Values estimated by a neural network for materials that may not exist

When Al8Bi16HfSc7 (Fm-3m) is calculated with ML-r2SCAN, quasi-harmonic to first order, the mean linear thermal expansion coefficient at 300 K from r2SCAN is 13.6 ppm/K.
When CeNa2GeSe4 (P2/m) is calculated with ML-r2SCAN+rVV10, the direction-averaged phonon thermal conductivity of the isotopically pure crystal at 300 K from the Boltzmann transport equation with r2SCAN is 1.34 W/(m·K).
When Co3Pd2O9 (P-1) is calculated with ML-DFT (r2SCAN), the direction-averaged phonon thermal conductivity of the isotopically pure crystal at 300 K from the Boltzmann transport equation with r2SCAN is 46 W/(m·K).
When the (20-1) surface of CsEuAsS3 (P21/c) is calculated with ML-r2SCAN+rVV10, the ionisation energy is 2.12 eV.
We ran ML-r2SCAN, quasi-harmonic to first order on Re8MoC (Pmn21) and found that its mean linear thermal expansion coefficient at 300 K from r2SCAN is 5.3 ppm/K.
When PdCu5AlLa (Cmcm) is calculated with ML-DFT (r2SCAN), the heat of formation is -0.30 eV/atom.
We ran ML-DFT (r2SCAN) on the (010) surface of Bi2SO5 (P2/c) and found that its ionisation energy is 6.02 eV.
We ran ML-hybrid DFT (HSE06) on RbAgC2 (P4/mmm) and found that its predicted VBM–CBM gap is 3.37 eV.